Machine-learning estimates, not calculations

ML-r²SCAN+rVV10 gives BaAg5(11-21) with a V3Si(100) overlayer a work of separation W_sep of 2.22 J/m².